ML-r²SCAN predicts that NaFe4As12 (Im-3) has an estimated bandgap of 0.00 eV.